Properties predicted by machine learning for possibly hypothetical materials (not first-principles results).

Ti3MnAl2O (space group Fd-3m) by ML-r2SCAN -> solar energy absorption of an opaque layer 44.8 %
La5Co2Ag (space group I4/mcm) by ML-r2SCAN -> solar energy absorption of an opaque layer 34.3 %
SrPd₆Sc₅ (space group Immm) by ML-r2SCAN -> solar energy absorption of an opaque layer 38.3 %
ThRh3Ag2 (space group P-3m1) by ML-r2SCAN -> solar energy absorption of an opaque layer 41.0 %
Zr₂YN₂ (space group Pc) by ML-r²SCAN+rVV10 -> solar energy absorption of an opaque layer 54.1 %
Sn₄AuAg (space group P4/mmm) by ML-r2SCAN -> solar energy absorption of an opaque layer 20.3 %
Sm₆₃K (space group Fm-3m) by ML-r2SCAN -> solar energy absorption of an opaque layer 37.1 %
Mg2Ag2Au5 (space group P-1) by ML-r2SCAN -> solar energy absorption of an opaque layer 19.7 %
AlCu₂MgSr (space group I-4m2) by ML-r2SCAN -> solar energy absorption of an opaque layer 25.0 %
Pd₂₄Ag₅Zn₅Sr₄ (space group Cm) by ML-r2SCAN -> solar energy absorption of an opaque layer 39.4 %
MnCr₂ (space group Fd-3m) by ML-r2SCAN -> solar energy absorption of an opaque layer 42.2 %
SnZn₄La₂Ge₃ (space group P-4m2) by ML-r2SCAN -> solar energy absorption of an opaque layer 37.1 %